# Machine-learning estimates for possibly hypothetical materials (not simulated directly)

At the ML-HSE06 + spin-orbit coupling level, the Si/Zn0.6875Cd0.3125S0.8125Se0.1875 heterojunction, strained to Si (110) (remark: this method failed a lab check) shows a hole barrier from the first layer into the second of 1.05 eV.